Estimated by a model fitted to DFT

ML-HSE06 predicts that a nearest-neighbor pair of a molybdenum atom occupying a silicon site and a carbon atom occupying a silicon site in diamond cubic Si has a binding energy for C_Si(0) + Mo_Si(+1) → C_Si–Mo_Si(+1) of 0.29 eV.
estimated HSE06 predicts that La on the Hf site next to a vacancy on the Hf site in monoclinic HfO2 (space group P21/c) has a charge-conserving binding energy for La_Hf(-1) + v_Hf(-2) → La_Hf–v_Hf(-3) of 0.77 eV.
ML-estimated HSE06 predicts that the Mg_Al-Zr_Al complex in θ-Al2O3 has a binding energy (positive if they attract) (between neutral defects) of 5.45 eV.
ML-HSE06 predicts that substitutional Cl on the N site as a nearest neighbour of Re substituting for Al in wurtzite AlN (space group P63mc) has a charge-neutral pair binding energy of 2.23 eV.